Estimates for ideal, clean interfaces

Cu (110)/HfMo$_{2}$ (110) interface; ML-estimated r2SCAN+rVV10; ideal work of separation: 3.85 J/m²
P63/mmc Nb2AlC(0001) on R-3m Bi2Te3(0001); ML-estimated r2SCAN+rVV10 (remark: this method failed a lab check: work of separation); ideal work of separation: 2.41 J/m²
interface between Ga (010) and MgSiN$_{2}$ (100); ML-estimated r2SCAN+rVV10 (remark: this method failed its lab check); ideal work of separation: 1.86 J/m²
Fm-3m YB12(111) on Fd-3m Pd13Te3(111); ML-estimated r2SCAN+rVV10; ideal work of separation: 3.43 J/m²
P6/mmm ThIr5(10-10) on Fm-3m Au(111); ML-estimated r2SCAN+rVV10; ideal work of separation: 3.16 J/m²
TaSi$_{2}$ (0001)/ScSi (010) interface; ML-estimated r2SCAN+rVV10; ideal work of separation: 3.22 J/m²
Ti$_{5}$Si$_{4}$ (101)/TaMoN (001) interface; ML-estimated r2SCAN+rVV10; ideal work of separation: 2.3 J/m²
As (0001)/LaGa$_{2}$ (0001) interface; ML-estimated r2SCAN+rVV10; ideal work of separation: 1.87 J/m²
WN (10-10)/HgCdTe$_{2}$ (001) [zincblende (100)] interface; ML-estimated r2SCAN+rVV10 (remark: this method failed a lab check: work of separation); ideal work of separation: 0.39 J/m²
Pnma Cd2GeAs4(001) on Ia-3 In2O3(100); ML-estimated r2SCAN+rVV10; ideal work of separation: 1.2 J/m²
ErNiSb (110)/B$_{6}$P (10-11) interface; ML-estimated r2SCAN+rVV10; ideal work of separation: 3.02 J/m²
IrAs$_{3}$ (110)/BaMgF$_{4}$ (010) interface; ML-estimated r2SCAN+rVV10; ideal work of separation: 0.59 J/m²